Estimated by a model fitted to DFT

cubic gallium arsenide, aluminum-zinc pair (Al_Ga–Zn_Ga); surrogate hybrid DFT (HSE06); binding energy (positive if they attract) (Al_Ga(0) + Zn_Ga(-1) → Al_Ga–Zn_Ga(-1)) 0 eV
monoclinic hafnium oxide, nitrogen-sodium pair (N_i–Na_i); ML-estimated hybrid DFT (HSE06); binding energy (positive if they attract) (Fermi level at mid-gap) 0.59 eV